Approximate values from a learned model for real and hypothetical materials (not calculations)

Ta(110) coating on Y2Si2O7(110); ML-r2SCAN+rVV10 with HSE06 band edges; Ec − EF at the interface 1.84 eV
Ir(001) coating on MgF2(100); ML-r2SCAN+rVV10 with HSE06 band edges; Ec − EF at the interface 3.59 eV
Ru(0001) coating on YF3(001); ML-r2SCAN+rVV10 with HSE06 band edges; Ec − EF at the interface 4.31 eV
Cu(001) coating on CaF2(110); ML-r2SCAN+rVV10 with HSE06 band edges; Ec − EF at the interface 4.24 eV
NiAl(110) on ZnO(11−20) (wurtzite structure); ML-r2SCAN+rVV10 with HSE06 band edges; Ec − EF at the interface -0.07 eV
Cd(0001) on PbO(001) (litharge structure); ML-r2SCAN+rVV10 with HSE06 band edges; Ec − EF at the interface 0.77 eV
Ba(110) coating on LiTaO3(10−10); ML-r2SCAN+rVV10 with HSE06 band edges; Ec − EF at the interface 0.38 eV
Cr(110) coating on BP(110); ML-r2SCAN+rVV10 with HSE06 band edges; Ec − EF at the interface 1.21 eV
W(110) coating on YPO4(100); ML-r2SCAN+rVV10 with HSE06 band edges; Ec − EF at the interface 3.44 eV
Pd(001) on ZrO2-ended BaZrO3(001) (cubic perovskite structure); ML-r2SCAN+rVV10 with HSE06 band edges; Ec − EF at the interface 2.29 eV
Au(001) coating on Bi2O3(−101); ML-r2SCAN+rVV10 with HSE06 band edges; Ec − EF at the interface 1.91 eV
Cu3Au(111) coating on corundum-type Al2O3(11−20); ML-r2SCAN+rVV10 with HSE06 band edges; Ec − EF at the interface 3.39 eV
Cu3Au(111) coating on La2SiO5(100); ML-r2SCAN+rVV10 with HSE06 band edges; Ec − EF at the interface 3.01 eV
Sb(0001) coating on Si2N2O(110); ML-r2SCAN+rVV10 with HSE06 band edges; Ec − EF at the interface 4.26 eV
Al(111) coating on corundum-type In2O3(0001); ML-r2SCAN+rVV10 with HSE06 band edges; Ec − EF at the interface -0.74 eV
Ni(111) coating on BaF2(110); ML-r2SCAN+rVV10 with HSE06 band edges; Ec − EF at the interface 3.72 eV